{"compound": "β-Al0.5In0.25Ga1.25O3/β-(Al0.25Ga0.75)2O3 heterostructure, (−201) orientation, at the in-plane lattice constant of β-Al1.5In0.5O3", "method": "an ML model of a dielectric-dependent hybrid+SOC", "remark": "this method failed a lab check", "hole barrier from the first layer into the second [eV]": 0.16}
{"compound": "SrSn0.25Ti0.75O3/NaNbO3 heterostructure, (001) orientation, at the in-plane lattice constant of Y0.5Bi0.5ScO3", "method": "an ML model of a dielectric-dependent hybrid+SOC", "remark": "this method failed a lab check", "hole barrier from the first layer into the second [eV]": -0.05}
{"compound": "β-AlGaO3/β-Al0.5In0.5GaO3 on β-AlGaO3(−201)", "method": "an ML model of a dielectric-dependent hybrid+SOC", "remark": "this method failed a lab check", "hole barrier from the first layer into the second [eV]": -0.69}
{"compound": "Ba0.5Pb0.5TiO3/La0.5Bi0.5Sc0.5Lu0.5O3 heterostructure, (001) orientation, at the in-plane lattice constant of La0.5Bi0.5Sc0.5Lu0.5O3", "method": "an ML model of a dielectric-dependent hybrid+SOC", "remark": "this method failed a lab check", "hole barrier from the first layer into the second [eV]": -0.07}